# Estimates from a network trained on simulations for materials that may not exist

With ML-r²SCAN, we obtain for Hf3MnN2As2 (P3m1) an estimated Eg of 0.00 eV. With ML-r²SCAN, we obtain for Sr6Ta5O18 (R-3, rhombohedral) an estimated Eg of 0.00 eV.